Learned estimates of DFT results for real and hypothetical materials:

Zr₂Au₂SnSi (zirconium gold tin silicide) (Pm, No. 6), substitutional Bi on the Si site (Bi(Si)) / ML-r²SCAN with HSE06 band edges (remark: further charges may be stable) / ε(+/0) − Ev 0.65 eV
AgMg₂InSe₄ (silver magnesium indium selenide) (I-42m, No. 121), substitutional Fe on the Mg site (Fe(Mg)) / ML-r²SCAN+rVV10 with HSE06 band edges (remark: further charges may be stable) / ε(+/0) − Ev 0.74 eV
Hf₇ZrO₁₆ (hafnium zirconium oxide) (P-1, No. 2), substitutional Mg on the Hf site (Mg(Hf)) / ML-HSE (remark: further charges may be stable) / ε(+/0) − Ev 0.68 eV
Sr₂PN₃ (P222₁, No. 17), substitutional Se on the P site (Se(P)) / ML-r²SCAN with HSE06 band edges (remark: further charges may be stable) / ε(+/0) − Ev 2.18 eV
BiOCl (P4/nmm, No. 129), substitutional Sr on the Bi site (Sr(Bi)) / ML-r²SCAN+rVV10 with HSE06 band edges (remark: further charges may be stable) / ε(+/0) − Ev 0.43 eV
BaIn₂O₄ (barium indium oxide) (P2₁/c, No. 14), substitutional Br on the O site (Br(O)) / ML-r²SCAN with HSE06 band edges (remark: further charges may be stable) / ε(+/0) − Ev 2.69 eV
γ-LiBO₂, substitutional Mg on the Li site (Mg(Li)) / ML-r²SCAN with HSE06 band edges (remark: further charges may be stable) / ε(+/0) − Ev 8.05 eV
antiferroelectric PbZrO₃, substitutional Bi on the Pb site (Bi(Pb)) / ML-r²SCAN with HSE06 band edges (remark: further charges may be stable) / ε(+/0) − Ev 3.38 eV
low-temperature Ru₂Ge₃, substitutional Sb on the Ge site (Sb(Ge)) / ML-HSE (remark: further charges may be stable) / ε(+/0) − Ev 0.85 eV
Na₄SrP₂ (sodium strontium phosphide) (R-3m, No. 166), Sr-on-Na antisite (Sr(Na)) / ML-HSE (remark: further charges may be stable) / ε(+/0) − Ev 1.60 eV
Si₄CN₄ (P2₁, No. 4), C-on-N antisite (C(N)) / ML-r²SCAN with HSE06 band edges (remark: further charges may be stable) / ε(+/0) − Ev 0.49 eV
CoGaO₂ (cobalt gallium oxide) (R-3m, No. 166), vacancy on the O sublattice (V(O)) / ML-r²SCAN with HSE06 band edges (remark: further charges may be stable) / ε(+/0) − Ev 0.70 eV
C₃₂H₂₂O₂ (P-1, No. 2), O self-interstitial (Oᵢ) / ML-HSE (remark: further charges may be stable) / ε(+/0) − Ev 0.25 eV
CaGeO₃ (Pnma, No. 62), substitutional Pb on the O site (Pb(O)) / ML-HSE (remark: further charges may be stable) / ε(+/0) − Ev 3.15 eV
YFe₃RhAs₁₂ (yttrium iron rhodium arsenide) (P2/c, No. 13), vacancy on the As sublattice (V(As)) / ML-DD-RSH-CAM (remark: further charges may be stable) / ε(+/0) − Ev 0.33 eV
SrSnS₃ (strontium tin sulfide) (Pnma, No. 62), substitutional F on the S site (F(S)) / ML-HSE (remark: further charges may be stable) / ε(+/0) − Ev 1.53 eV
Sr7Hf(BO3)6 (R-3), O vacancy / ML-DD-RSH-CAM (remark: further charges may be stable) / ε(+/0) − Ev 5.03 eV
In₂SnO₅ (indium tin oxide) (Cmcm, No. 63), substitutional Cl on the O site (Cl(O)) / ML-r²SCAN with HSE06 band edges (remark: further charges may be stable) / ε(+/0) − Ev 2.86 eV
Ba₅SnTe₆ (barium tin telluride) (C2/m, No. 12), substitutional Al on the Te site (Al(Te)) / ML-r²SCAN+rVV10 with HSE06 band edges (remark: further charges may be stable) / ε(+/0) − Ev 1.08 eV
In(SeO₃)(OH) (P-1, No. 2), substitutional Sn on the In site (Sn(In)) / ML-HSE (remark: further charges may be stable) / ε(+/0) − Ev 3.77 eV
LiIn₅Se₈ (lithium indium selenide) (P-42m, No. 111), In-on-Se antisite (In(Se)) / ML-HSE (remark: further charges may be stable) / ε(+/0) − Ev 1.55 eV
Li₅LaO₄ (lithium lanthanum oxide) (Pbca, No. 61), vacancy on the O sublattice (V(O)) / ML-HSE (remark: further charges may be stable) / ε(+/0) − Ev 4.04 eV
In2AsP (P-4m2), As vacancy / ML-r²SCAN with HSE06 band edges (remark: further charges may be stable) / ε(+/0) − Ev 0.80 eV
BaSr₂O₃ (barium strontium oxide) (P-3m1, No. 164), substitutional F on the O site (F(O)) / ML-HSE (remark: further charges may be stable) / ε(+/0) − Ev 4.15 eV